Ge/In0.25Al0.375Ga0.375As interface, coherently strained to (001)-oriented In0.625Al0.375As by ML-HSE06+SOC (remark: this method failed a lab check) => electron barrier from the first layer into the second 0.33 eV
MgS0.4375Se0.5625/In0.1875Al0.375Ga0.4375As0.75Sb0.25 on InP(001) by ML-HSE06+SOC (remark: this method failed a lab check) => electron barrier from the first layer into the second -0.40 eV
Ge/Al0.25Ga0.75As0.5625Sb0.4375 interface, coherently strained to (001)-oriented InP by ML-HSE06+SOC (remark: this method failed a lab check) => electron barrier from the first layer into the second 0.45 eV
AlAs0.1875P0.5Sb0.3125/MgS interface, coherently strained to (110)-oriented GaAs by ML-HSE06+SOC (remark: this method failed a lab check) => electron barrier from the first layer into the second 0.42 eV
In0.5Ga0.5As/In0.375Ga0.625As on InAs(110) by ML-HSE06+SOC (remark: this method failed a lab check) => electron barrier from the first layer into the second -0.03 eV
Al0.9375Ga0.0625As0.625P0.375/Al0.9375Ga0.0625As0.3125P0.6875 interface, coherently strained to (110)-oriented GaAs0.6875Sb0.3125 by ML-HSE06+SOC (remark: this method failed a lab check) => electron barrier from the first layer into the second -0.11 eV
Zn0.3125Mg0.6875S0.0625Se0.9375/AlP0.1875As0.8125 interface, coherently strained to (001)-oriented InP by ML-HSE06+SOC (remark: this method failed a lab check) => electron barrier from the first layer into the second -0.21 eV
Ga0.5625Al0.4375As/Ga0.375Al0.625As interface, coherently strained to (001)-oriented InP by ML-HSE06+SOC (remark: this method failed a lab check) => electron barrier from the first layer into the second 0.08 eV
Ga0.8125In0.1875Sb/CdSe0.125S0.875 interface, coherently strained to (001)-oriented In0.875Al0.125P by ML-HSE06+SOC (remark: this method failed a lab check) => electron barrier from the first layer into the second -0.65 eV
GaP/Hg0.3125Zn0.6875S0.9375Se0.0625 interface, coherently strained to (110)-oriented Ge by ML-HSE06+SOC (remark: this method failed a lab check) => electron barrier from the first layer into the second -0.64 eV
Ga0.375In0.625As/Zn0.5Cd0.5Se0.375Te0.625 interface, coherently strained to (110)-oriented GaSb by ML-HSE06+SOC (remark: this method failed a lab check) => electron barrier from the first layer into the second 0.97 eV
InP0.8125As0.1875/InP0.6875As0.3125 interface, coherently strained to (110)-oriented InAs0.5P0.5 by ML-HSE06+SOC (remark: this method failed a lab check) => electron barrier from the first layer into the second -0.04 eV
Ga0.5In0.5P/Al0.4375Ga0.5625As0.6875P0.3125 interface, coherently strained to (001)-oriented GaAs by ML-HSE06+SOC (remark: this method failed a lab check) => electron barrier from the first layer into the second 0.08 eV
Ga0.3125In0.6875As/AlAs interface, coherently strained to (001)-oriented GaAs by ML-HSE06+SOC (remark: this method failed a lab check) => electron barrier from the first layer into the second 0.65 eV
Cd0.5Zn0.5Se/In0.8125Ga0.1875As0.3125P0.6875 interface, coherently strained to (001)-oriented In0.625Al0.375As by ML-HSE06+SOC (remark: this method failed a lab check) => electron barrier from the first layer into the second -0.10 eV
In0.1875Al0.125Ga0.6875As/Al0.625In0.375As interface, coherently strained to (001)-oriented GaAs by ML-HSE06+SOC (remark: this method failed a lab check) => electron barrier from the first layer into the second 0.29 eV